Surrogate-model predictions

Calculations on a molybdenum–aluminum defect pair (Mo_Cu–Al_Cu) in cuprite Cu₂O with ML-hybrid DFT (HSE06) (remark: shallow levels aren't counted) yield a charge-state transition level (2+/1+) referenced to the VBM of 0.86 eV.

Calculations on B on C's site next to Te on C's site in 4H-SiC [P63mc] with estimated hybrid DFT (HSE06) (remark: shallow levels aren't counted) yield a charge-state transition level (1+/1-) referenced to the VBM of 2.74 eV.

With ML-hybrid DFT (HSE06), we obtain for a nitrogen–gallium defect pair (Nᵢ–Ga_Al) in sapphire (Al₂O₃) (remark: shallow levels aren't counted) a charge-state transition level (2+/1+) referenced to the VBM of 1.55 eV.

With ML-hybrid DFT (HSE06), we obtain for an iron–tin defect pair (Feᵢ–Sn_Ge) in zinc-blende Si₀.₅Ge₀.₅ (ordered alloy phase) (remark: shallow levels aren't counted) a charge-state transition level (1+/0) referenced to the VBM of 0.53 eV.

With estimated hybrid DFT (HSE06), we obtain for a rhenium–iron defect pair (Re_W–Fe_W) in 2H-WSe₂ (remark: shallow levels aren't counted) a charge-state transition level (1+/1-) referenced to the VBM of 0.64 eV.

With surrogate hybrid DFT (HSE06), we obtain for a cobalt–barium defect pair (Coᵢ–Ba_Zr) in monoclinic ZrO₂ (remark: shallow levels aren't counted) a charge-state transition level (3+/2+) referenced to the VBM of 0.96 eV.

With ML-estimated hybrid DFT (HSE06), we obtain for a copper–chlorine defect pair (Cuᵢ–Cl_O) in β-Ga₂O₃ (remark: shallow levels aren't counted) a charge-state transition level (2+/0) referenced to the VBM of 3.68 eV.

With ML-hybrid DFT (HSE06), we obtain for a pair made of a vanadium interstitial and a fluorine interstitial in C-type Sc₂O₃ (remark: shallow levels aren't counted) a charge-state transition level (2+/1+) referenced to the VBM of 2.68 eV.

Calculations on a cobalt–carbon defect pair (Coᵢ–C_Al) in 2H-AlN with estimated hybrid DFT (HSE06) (remark: shallow levels aren't counted) yield a charge-state transition level (3-/4-) referenced to the VBM of 5.45 eV.

With estimated hybrid DFT (HSE06), we obtain for a potassium–lanthanum defect pair (Kᵢ–La_Si) in sinoite (Si₂N₂O) (remark: shallow levels aren't counted) a charge-state transition level (2+/1+) referenced to the VBM of 0.27 eV.

Calculations on a titanium–phosphorus defect pair (Ti_Hf–P_Hf) in o-HfO₂ [#29] with estimated hybrid DFT (HSE06) (remark: shallow levels aren't counted) yield a charge-state transition level (2+/1+) referenced to the VBM of 0.55 eV.

Calculations on a germanium–fluorine defect pair (Ge_Ti–F_O) in rutile TiO₂ [#136] with ML-predicted hybrid DFT (HSE06) (remark: shallow levels aren't counted) yield a charge-state transition level (1+/0) referenced to the VBM of 3.08 eV.